A fitted model's guesses for materials that may not exist (not simulated directly)

- Au7Nb (Pmmm, No. 47): ML-r²SCAN bulk modulus B 159 GPa
- CdMgPN3 (Pna21, No. 33): ML-r²SCAN bulk modulus B 158 GPa
- Pd5Co4Ga24Mg6 (I4122, No. 98): ML-r²SCAN bulk modulus B 100 GPa
- Ag15Ni8Cu5Sc2Y6 (P4/mmm, No. 123): ML-r²SCAN bulk modulus B 106 GPa
- Zn2Rb3F7 (I4/mmm, No. 139): ML-r²SCAN bulk modulus B 58 GPa
- Mn4BaO8 (P21/c, No. 14): ML-r²SCAN+U bulk modulus B 101 GPa
- ordered GeTe0.75S0.25 (Pmn21, No. 31): ML-r²SCAN+rVV10 bulk modulus B 36.3 GPa
- Bi4CuV2Mn2Te14 (P-3m1, No. 164): ML-r²SCAN+rVV10 bulk modulus B 35.5 GPa
- HoPt5Ge (P4/mmm): ML-r²SCAN bulk modulus B 195 GPa
- Co2ZnN2 (I4mm, No. 107): ML-r²SCAN bulk modulus B 125 GPa
- SmKCs2F6 (Fm-3m, No. 225): ML-r²SCAN bulk modulus B 33.3 GPa
- Pt8La2B (Amm2, No. 38): ML-r²SCAN bulk modulus B 175 GPa
- Au8Pt9Ag4Fe3 (Fmm2, No. 42): ML-r²SCAN bulk modulus B 182 GPa
- Al12Ga (Im-3, No. 204): ML-r²SCAN bulk modulus B 85 GPa
- MnGeTe (P1, No. 1): ML-r²SCAN bulk modulus B 40.7 GPa
- C3H10Mn2N2Se2 (Cmc21, No. 36): ML-r²SCAN bulk modulus B 16.8 GPa
- PtSr4O6 (R-3c, No. 167): ML-r²SCAN bulk modulus B 103 GPa
- Pd3Sn6In4Cd5Ba7Br17 (R3m, No. 160): ML-r²SCAN+rVV10 bulk modulus B 29.2 GPa
- HfZnF6 (R-3, No. 148): ML-r²SCAN+rVV10 bulk modulus B 21.9 GPa
- AlCaCsO3 (C2/c, No. 15): ML-r²SCAN bulk modulus B 74 GPa
- PtCaO2 (C2/m, No. 12): ML-r²SCAN bulk modulus B 126 GPa
- Pu2ClF6 (Immm, No. 71): ML-r²SCAN+U+rVV10 bulk modulus B 94 GPa
- PbPtNiSi (P21/m, No. 11): ML-r²SCAN bulk modulus B 104 GPa
- ordered Ca1.5Sr0.5FeC3O9 (P-1, No. 2): ML-r²SCAN+U bulk modulus B 84 GPa
- MgTi4S8 (F-43m): ML-r²SCAN+rVV10 bulk modulus B 66 GPa
- Ir3Ge2 (P-3m1, No. 164): ML-r²SCAN bulk modulus B 232 GPa
- Be12ZnC5N2 (R-3m, No. 166): ML-r²SCAN bulk modulus B 201 GPa
- MnCrLaCaO6 (P21, No. 4): ML-r²SCAN+U bulk modulus B 188 GPa
- Ga4MnTh (I41/amd, No. 141): ML-r²SCAN bulk modulus B 86 GPa
- MgLa5Si2 (I4/mcm, No. 140): ML-r²SCAN bulk modulus B 40.4 GPa
- LiTa2AlB4 (P63/mmc): ML-r²SCAN bulk modulus B 174 GPa
- Mn4AgMo2B2 (Cmmm, No. 65): ML-r²SCAN bulk modulus B 146 GPa